ML estimates for materials that may not exist (not simulated directly)

## orthorhombic Ta2Pd3Te5(001) slab (Pnma, No. 62)
ML-r2SCAN+rVV10 results
surface energy: 0.19 J/m²

## triclinic C30H34(111) slab (P-1, No. 2)
ML-r2SCAN+rVV10 results
surface energy: 0.10 J/m²